Calculated results with some random noise added

Calculations on Mn migration by the interstitial mechanism in TiO2 [I41/amd] (anatase, charge +3, unpaired electrons: 4) with approximate r²SCAN yield a three-dimensional migration energy of 1.47 eV.
With approximate r²SCAN, we obtain for vacancy-mediated zinc diffusion on the aluminum sublattice in AlAs (aluminum arsenide) (charge state -4) (remark: The guest and the vacancy have formal charges of one sign, so they may repel, and be kept together only by the definition) a three-dimensional migration energy of 1.21 eV.
With approximate HSE06, we obtain for diffusion of interstitial hydrogen in ZnSe (zinc selenide) (charge state +1) a three-dimensional migration energy of 0.74 eV.
Calculations on Ti migration by the interstitial mechanism in HfO2 [Pca21] (polar orthorhombic, charge +4) with approximate r²SCAN yield a migration energy barrier along the [0 0 1] direction of 2.47 eV.
Calculations on vacancy-mediated carbon diffusion on the oxygen sublattice in HfSiO$_{4}$ (hafnium silicate) [I4$_{1}$/amd, #141] (zircon-type, charge state -2) with approximate HSE06 (remark: At the highest saddle the closed shell isn't the lowest electronic state) yield a migration energy barrier along the [0 1 0] direction of 4.68 eV.
Calculations on vacancy-mediated oxygen diffusion on the fluorine sublattice in CaF$_{2}$ (calcium fluoride) [Fm-3m, #225] (fluorite-type, charge state 0) with approximate HSE06 yield a three-dimensional migration energy of 1.34 eV.
With approximate r²SCAN, we obtain for vacancy-mediated carbon diffusion on the silicon sublattice in Si (silicon) (charge state -1, unpaired electrons: 1) a three-dimensional migration energy of 2.6 eV.